{"formula": "NaBaO", "sg": "P4/nmm", "xc": "ML-r2SCAN", "G [GPa]": 9.8}
{"formula": "Si₁₆BSn₁₄N", "sg": "P1", "xc": "ML-r2SCAN", "G [GPa]": 41.6}
{"formula": "Hf₃TiC₂O₁₂", "sg": "P4₂/mnm", "xc": "ML-r2SCAN", "G [GPa]": 77}
{"formula": "Ba₅Al₂As₆", "sg": "Pbam", "xc": "ML-r2SCAN+rVV10", "G [GPa]": 27.0}
{"formula": "BaHfZrOs₃TaAl₂", "sg": "Pmmn", "xc": "ML-PBEsol", "G [GPa]": 40.9}
{"formula": "Ca₁₆Br₃N₈ClF₄", "sg": "Pm", "xc": "ML-r2SCAN", "G [GPa]": 38.3}
{"formula": "Hf₉Cr₅B₂Sb₆P", "sg": "R3̄m", "xc": "ML-r2SCAN", "G [GPa]": 82}
{"formula": "Tb₃Se₂", "sg": "R3̄m", "xc": "ML-r2SCAN+rVV10", "G [GPa]": 37.5}
{"formula": "Ca₁₀As₂S₇", "sg": "P2₁/c", "xc": "ML-r2SCAN+rVV10", "G [GPa]": 34.6}
{"formula": "Sm2NbGa8Pd8Pt2", "sg": "Cmcm", "xc": "ML-r2SCAN", "G [GPa]": 50}
{"formula": "BaCaMn(PO4)2", "sg": "P-1", "xc": "ML-r2SCAN+U", "G [GPa]": 31.7}
{"formula": "NaCuCa₄S₆", "sg": "Cm", "xc": "ML-r2SCAN", "G [GPa]": 28.8}
{"formula": "Sr₄RhCu₃", "sg": "Pmm2", "xc": "ML-r2SCAN", "G [GPa]": 17.1}
{"formula": "ordered ZrSe₀.₅Te₁.₅", "sg": "Imm2", "xc": "ML-r2SCAN+rVV10", "G [GPa]": 20.3}
{"formula": "RuPO₄", "sg": "Cmcm", "xc": "ML-r2SCAN+U", "G [GPa]": 69}
{"formula": "KGaS₂", "sg": "R3̄m", "xc": "ML-r2SCAN+rVV10", "G [GPa]": 29.3}
{"formula": "Sc10Si2O19", "sg": "Cmc21", "xc": "ML-r2SCAN", "G [GPa]": 67}
{"formula": "LiZnIn₇Te₈", "sg": "R3m", "xc": "ML-r2SCAN+rVV10", "G [GPa]": 13.4}
{"formula": "Mg6Ga2SbRuRh5", "sg": "Pmm2", "xc": "ML-r2SCAN", "G [GPa]": 70}
{"formula": "Pd₆Sn₂Ge", "sg": "P6̄2m", "xc": "ML-r2SCAN", "G [GPa]": 40.5}
{"formula": "Ba₂NbGe₆Pd₆", "sg": "Pbam", "xc": "ML-r2SCAN", "G [GPa]": 36.4}
{"formula": "Y₃In₂Fe₃CoCu", "sg": "P6̄2m", "xc": "ML-r2SCAN", "G [GPa]": 39.2}
{"formula": "ZrRhGe", "sg": "P6̄2m", "xc": "ML-r2SCAN", "G [GPa]": 83}
{"formula": "La₆PtRh₆", "sg": "R3̄m", "xc": "ML-r2SCAN", "G [GPa]": 25.5}
{"formula": "LiSrTiO₄", "sg": "P4₃22", "xc": "ML-r2SCAN+U", "G [GPa]": 43.7}
{"formula": "Sc7Cr4Bi4Au21", "sg": "P-1", "xc": "ML-r2SCAN", "G [GPa]": 31.4}
{"formula": "FeNi₂Pt₂", "sg": "P4/m", "xc": "ML-PBEsol", "G [GPa]": 97}
{"formula": "Cs₄Na₂AlGaF₁₂", "sg": "P2₁", "xc": "ML-r2SCAN+rVV10", "G [GPa]": 18.5}
{"formula": "Zr₃GeH₂C₂O₁₂", "sg": "R3̄m", "xc": "ML-r2SCAN", "G [GPa]": 43.7}
{"formula": "Sc₃ZnCu₆Pd₆Rh₂", "sg": "P2", "xc": "ML-r2SCAN", "G [GPa]": 56}
{"formula": "TaV₂Ge₆", "sg": "P4/mbm", "xc": "ML-r2SCAN", "G [GPa]": 106}
{"formula": "Mg2Ga3PdO2", "sg": "Pm", "xc": "ML-r2SCAN", "G [GPa]": 51}